Estimates from a network trained on simulations for known or invented materials.

| compound | space group | case | theory | remark | result |
|---|---|---|---|---|---|
| Ga18Ag2Bi7AsS36 | P3 | - | ML-r2SCAN+rVV10 | - | bulk modulus 35.7 GPa |
| Th2NiIr | P21/m | - | ML-r²SCAN | - | resistivity ρ at 300 K 16.6 μΩ cm |
| CaMgHfO₄ | Pnma | neutral calcium vacancy (V_Ca), Ca-rich | ML-r²SCAN | - | defect formation energy 9.81 eV |
| β-Ga₀.₇₅Al₁.₂₅O₃/β-Al₀.₅In₀.₂₅Ga₁.₂₅O₃ heterojunction, coherently strained to (010)-oriented β-Al₁.₅In₀.₅O₃ | - | - | an ML model of a dielectric-dependent hybrid + spin-orbit coupling | this method failed a lab check | conduction band offset ΔEc (positive if lower in β-Al₁.₂₅Ga₀.₇₅O₃) -1.08 eV |
| K₂Au₂SnS₄ | P1̄ | nitrogen dopant on a tin site (N_Sn) | ML-HSE06 | further charges may be stable | E(+/0) - E_VBM 0.92 eV |
| HfTaN₃ | Pba2 | tantalum self-interstitial (Taᵢ), Δμ at the growth limit of lowest defect ΔHf | ML-r2SCAN+rVV10 with HSE06 band edges | further charges may be stable | ΔHf (EF = E_VBM + Eg/2) 2.90 eV |
| Ti₃Mn₂Pd | P4/mmm | (001) surface | ML-RPBE | - | Ead of O using RPBE -2.62 eV |
| BiOCl(001) [P4/nmm] grown on Sm₂O₂Te(103) [I4/mmm] | - | - | ML-r2SCAN+rVV10 with HSE06 band edges | 4f levels left out | valence band offset ΔEv (positive if lower in Sm₂O₂Te) -3.58 eV |
| V₂C/InAlP₂(001) | - | - | ML-r²SCAN | - | interfacial energy σ 1.00 J m⁻² |
| NaBaAgGeS₄ | I4̄ | - | ML-r2SCAN+rVV10 | - | effective mass of electrons 0.37 m₀ |
| GaP/AlAs on GaAs0.125P0.875(001) | - | - | ML-HSE06 + spin-orbit coupling | this method failed a lab check | valence band offset ΔEv (positive if lower in AlAs) -0.07 eV |
| Ge₀.₅₆₂₅Si₀.₄₃₇₅/Ge₀.₅₉₃₇₅Si₀.₄₀₆₂₅ heterojunction, coherently strained to (001)-oriented Si₀.₈₁₂₅Ge₀.₁₈₇₅ | - | - | ML-HSE06 + spin-orbit coupling | this method failed a lab check | valence band offset ΔEv (positive if lower in Si₀.₄₀₆₂₅Ge₀.₅₉₃₇₅) -0.03 eV |
| amorphous Pt24Ga14Si9Se53 | - | - | ML-r2SCAN+D3 | a learned potential made the glass | estimated bandgap energy with band tails omitted 1.85 eV |
| non-crystalline 75.4TiO₂-16.8Ta₂O₅-3Al₂O₃-4.8ZrO₂ (mol%) | - | - | ML-r2SCAN+rVV10 | a learned potential made the glass | mass density 5.29 g cm⁻³ |
| Ni(001) on LiTaO3(10−10) (lithium niobate structure) | - | - | ML-r2SCAN+rVV10 with HSE06 band edges | - | Schottky barrier height for electrons 1.47 eV |
| Sc₂GaCu₅AsAu₇ | P2 | - | ML-r²SCAN | - | G 29.9 GPa |